Surrogate-model predictions

Formula & Method & Remark & Work of separation [J/m2] \\
\hline
nickel subsulfide (10-11) [R32]/niobium monoboride (010) [Cmcm] & ML-estimated r2SCAN+rVV10 & - & 3.47 \\
tungsten carbide (10-10) [P-6m2]/titanium(0001) [P6$_3$/mmc] & ML-estimated r2SCAN+rVV10 & - & 6.39 \\
hafnium(0001) [P6$_3$/mmc]/palladium ditelluride (0001) [P-3m1] & ML-estimated r2SCAN+rVV10 & - & 2.58 \\
Ba$_3$P$_2$O$_8$(0001) [R-3m]/silica(101) [P4$_1$2$_1$2] & ML-estimated r2SCAN+rVV10 & - & 0.79 \\
iron(110) [Im-3m]/NbRu(110) [P4/mmm] & ML-estimated r2SCAN+rVV10 & - & 4.94 \\
P-3m1 CaMg2As2(0001) on R-3m Th3N4(0001) & ML-estimated r2SCAN+rVV10 & - & 1.05 \\
P63/mmc AgCoO2(10-10) on P42/ncm AuBr(001) & ML-estimated r2SCAN+rVV10 & - & 0.29 \\
cesium hexafluorogermanate (110) [Fm-3m]/silver gallium selenide (101) [I-42d] & ML-estimated r2SCAN+rVV10 & - & 0.22 \\
Pm-3m NdZn(100) on I41/amd BaCu2O2(001) & ML-estimated r2SCAN+rVV10 & this method failed a lab check: work of separation & 2.54 \\
R-3 NaBiO3(0001) on R-3 ZnPtF6(01-12) & ML-estimated r2SCAN+rVV10 & - & 0.41 \\
I4/mcm SrS2(112) on Fm-3m SnF3(100) & ML-estimated r2SCAN+rVV10 & - & 0.75 \\
TbHg(110) [Pm-3m]/Y$_2$MoO$_6$(100) [C2/c] & ML-estimated r2SCAN+rVV10 & this method failed a lab check: work of separation & 2.16 \\
film of cobalt aluminide (110) on B-terminated magnesium diboride (0001) (aluminium diboride type) & ML-estimated r2SCAN+rVV10 & this method has passed no lab check, and failed one on pairs that react & 4.77 \\
P6/mmm HfB2(0001) on P21/m V2O5(001) & ML-estimated r2SCAN+rVV10 & this method failed a lab check: work of separation & 4.81 \\
Nb$_5$Te$_4$(110) [I4/m]/PdCu$_3$(100) [Pm-3m] & ML-estimated r2SCAN+rVV10 & - & 1.76 \\
zinc gallium selenide (100) [I-4]/lanthanum stannate (100) [Fd-3m] & ML-estimated r2SCAN+rVV10 & - & 0.87 \\